These calculated values have been blurred a little, so none is exact

Compound; Space group; System; Method; Remark; Result
ZnSe; F-43m; Sn_Zn–V_Zn pair carrying total charge 0, zinc-blende; approximate HSE06; -; diffusion barrier (in all three dimensions) 1.39 eV
SnO2; P42/mnm; Be_int with charge +2, rutile; approximate r2SCAN; -; migration barrier (along [0 0 1]) 1.08 eV
BN; F-43m; vacancy-mediated Hf_B (V_B partner) in charge state -2, zinc-blende; approximate HSE06; -; migration barrier (in all three dimensions) 5.46 eV
ZnS; F-43m; Ge migration by the interstitial mechanism, zinc-blende, charge +2; approximate HSE06; The lowest form's or the saddle's largest moves, in the smaller cell and then in HSE06, add up to over 0.8 Å, so HSE06's value is less sure; activation energy for migration (in all three dimensions) 0.52 eV
Ga2O3; C2/m; -2 state of Si_Ga bound to a nearest-neighbour Ga vacancy, β-phase; approximate r2SCAN; r2SCAN's barrier changed by +0.40 eV from the smaller supercell to the larger, so it may not be converged in the cell's size; long-range migration barrier (within the (1 0 0) plane) 3.21 eV
Y3Al5O12; Ia-3d; interstitial zinc diffusion, garnet, charge +2; approximate HSE06; -; migration energy (in all three dimensions) 1.26 eV
YF3; Pnma; Zn on interstitial sites carrying total charge 0, orthorhombic; approximate r2SCAN; -; migration barrier (along [0 1 0]) 0.5 eV
Al2O3; R-3c; interstitial S diffusion, corundum, charge -2; approximate r2SCAN; -; migration barrier (in all three dimensions) 1.99 eV
Cu2O; Pn-3m; interstitial Sn diffusion, cuprite, charge 0; approximate r2SCAN; The lowest form's or the saddle's largest moves, in the smaller cell and then in HSE06, add up to over 0.8 Å, so HSE06's value is less sure; migration energy (in all three dimensions) 0.94 eV
polar orthorhombic HfO2; -; In on interstitial sites, q = +3; approximate r2SCAN; r2SCAN's barrier changed by +0.53 eV from the smaller supercell to the larger, so it may not be converged in the cell's size; hopping barrier for long-range diffusion (along [0 0 1]) 2 eV
YOF; R-3m; +2 state of Mn_int, rhombohedral, unpaired electrons: 5; approximate HSE06; In r2SCAN the search met a form with two or more host atoms on other elements' sites, 2.6 eV under the path's top; migration barrier (within the (0 0 1) plane) 3.18 eV
wurtzite AlN; -; Sb_i with charge -1; approximate HSE06; r2SCAN's barrier changed by +0.52 eV from the smaller supercell to the larger, so it may not be converged in the cell's size; migration enthalpy (within the (0 0 1) plane) 2.12 eV